{"compound": "In2FeSbO6", "space_group": "P21/c, No. 14", "system": "absolute temperature 300 K", "method": "ML-r2SCAN+U", "lattice thermal conductivity κ_pure of isotopically pure material [W/(m·K)]": 3.14}
{"compound": "cubic BaS(100) on a rhombohedral CaCN2(01-12) substrate", "method": "ML-r2SCAN+rVV10 with HSE06 band edges", "valence band offset of BaS with respect to CaCN2 [eV]": 0.42}
{"compound": "InWN3", "space_group": "Ama2", "method": "ML-HSE06", "high-frequency dielectric constant": 5.95}
{"compound": "hafnium titanium oxide Hf2TiO6", "space_group": "C2/m, No. 12", "method": "ML-r²SCAN", "optical dielectric constant calculated with r2SCAN": 4.84}
{"compound": "In0.8125Al0.1875P/Al0.125Ga0.875As0.25P0.75 on GaAs(001)", "method": "ML-HSE06 + SOC", "remark": "this method failed a lab check", "valence band offset of In0.8125Al0.1875P with respect to Al0.125Ga0.875As0.25P0.75 [eV]": -0.18}
{"compound": "TaNi2 on GaN(0001)", "method": "ML-r2SCAN with HSE06 band edges", "remark": "this method failed a lab check", "Ec − EF at the interface [eV]": 0.71}
{"compound": "amorphous germanium-selenium-sulfur (17 at.% Ge, 30 at.% Se and 53 at.% S)", "method": "ML-r²SCAN", "remark": "a learned potential made the glass", "static relative permittivity": 5.92}
{"compound": "CrFe5 intermetallic", "space_group": "C2/m, No. 12", "method": "ML-r²SCAN", "room-temperature resistivity [micro-ohm cm]": 18.4}
{"compound": "BaSiAs2", "space_group": "I-42d, No. 122", "method": "ML-r²SCAN", "enthalpy of formation [eV/atom]": -0.78}
{"compound": "BiCl", "space_group": "C2/m", "method": "ML-r2SCAN+rVV10", "remark": "without LO-TO splitting", "top zone-centre optical mode [cm⁻¹]": 193}
{"compound": "Fm-3m Rb2O(100) on F-43m BeS(110)", "method": "ML-r2SCAN+rVV10 with HSE06 band edges", "valence band offset of Rb2O with respect to BeS [eV]": 2.93}
{"compound": "Mo (molybdenum)", "system": "dilute limit of Al doping", "method": "ML-r²SCAN", "enthalpy of solution from the pure element [eV]": -0.65}